ML-r2SCAN+rVV10 predicts that P63/mmc Hf2S(10-10) on R-3m Bi2GeTe4(0001) (remark: this method failed a lab check) has a work of separation of 1.20 J/m².

ML-r2SCAN+rVV10 predicts that Pm-3m MgAu(111) on P63mc GaN(11-20) (remark: this method failed a lab check) has a work of separation of 1.61 J/m².